Surrogate-model predictions

Formula, Theory, Remark, Work of separation [J/m²]
hcp Os(0001) on trigonal PtSe2(0001), ML-estimated r²SCAN+rVV10, -, 1.69
Ca(001) on CaO(001) (rock salt structure), ML-estimated r²SCAN+rVV10, this method failed a lab check: a work of adhesion's change between two substrates, 0.53
trigonal Ni2In3(0001) on tetragonal Mo2B(101), ML-estimated r²SCAN+rVV10, -, 3
hexagonal WN(10-10) on orthorhombic GeAsSe(001), ML-estimated r²SCAN+rVV10, this method failed a lab check: work of separation, 0.4
β-BeO2H2(101) on rhombohedral Te4O9(0001), ML-estimated r²SCAN+rVV10, -, 0.43
cubic TiC(100) on orthorhombic Cu2GeTe3(010), ML-estimated r²SCAN+rVV10, -, 1.04
cubic NiAl(110) on orthorhombic Sb2S3(100), ML-estimated r²SCAN+rVV10, this method failed a lab check: work of separation, 0.71
orthorhombic Co2Si(100) on trigonal TiSe2(0001), ML-estimated r²SCAN+rVV10, -, 1.8
P4132 Mo3Al2C(100) on P4132 Nb3Al2C(100), ML-estimated r²SCAN+rVV10, -, 4.9
zinc-blende BeTe(110) on cubic Rb2TeCl6(110), ML-estimated r²SCAN+rVV10, -, 0.28
CsCl-type ThTe(111) on cubic Cu3Au(110), ML-estimated r²SCAN+rVV10, -, 3.25
I4/mcm Nb5Si3(101) on P4/nmm InBi(102), ML-estimated r²SCAN+rVV10, -, 2.23
hexagonal SrPd5(10-10) on β-Mo2N(100), ML-estimated r²SCAN+rVV10, -, 3.37
Fm-3m YP(100) on I4/mmm Bi2O2Te(112), ML-estimated r²SCAN+rVV10, this method failed a lab check: work of separation, 0.72
P21/c Pt5Se4(001) on Pnma La2TiO5(100), ML-estimated r²SCAN+rVV10, this method failed a lab check: work of separation, 0.92
cubic LaMg(110) on orthorhombic Hf3AlN(001), ML-estimated r²SCAN+rVV10, -, 2.17
orthorhombic MgB4(100) on β-Mg2Si(111), ML-estimated r²SCAN+rVV10, -, 1.29
fcc Pd(100) on monoclinic GdNbO4(010), ML-estimated r²SCAN+rVV10, this method failed a lab check: work of separation, 0.95
cubic ScPt3(111) on tetragonal Nb5Si3(101), ML-estimated r²SCAN+rVV10, -, 4.11
CoAl(110) deposited on monoclinic tungsten trioxide-structured WO3(001), ML-estimated r²SCAN+rVV10, this method failed a lab check: a work of adhesion's change between two substrates, 1.26
B2 TiRe(111) on tetragonal Hf3Te2(001), ML-estimated r²SCAN+rVV10, -, 1.93
P63/mmc V2GaC(0001) on Fm-3m Rh2P(111), ML-estimated r²SCAN+rVV10, -, 4.23
Cu3Au-type PaIr3(100) on tetragonal YSi2(001), ML-estimated r²SCAN+rVV10, -, 6.53
trigonal ZrSe2(0001) on tetragonal CuAlS2(110), ML-estimated r²SCAN+rVV10, -, 0.22